However they are worded, all statements below give machine-learned estimates of the named method's results, not calculations or measurements. Some random noise has been added.

With exchange and correlation described by surrogate HSE06, the binding energy Eb (energy cost of separating the pair) for neutral defects for W on B's site next to interstitial Mn in BN (F-43m) is 0.74 eV.
Within the surrogate r2SCAN approximation, the relaxed separation work for Bi(0001)/NiSi2(110) with 6.5 atoms of P per square nanometre between film and substrate (remark: not checked against measurements) takes the value 0.3 J/m^2.
Based on surrogate HSE06, the binding energy (neutral defects, positive if bound) for a nearest-neighbor Ag_i–Ta_Ge pair in zinc blende SiGe (an ordered alloy) is estimated at 0.87 eV.
As for the C_Ge-Fe_Ge complex in rutile germanium oxide (P4_2/mnm, no. 136), the binding energy (positive if they attract) (between neutral defects) with surrogate HSE06 comes out at 0.91 eV.
For the interface segregation energy (lowest-energy interface site minus semiconductor bulk site) for an interstitial Pd atom at an interface site in the Yb/SiGe(100) stack (remark: an idealized interface), the surrogate r2SCAN value is -2.5 eV.
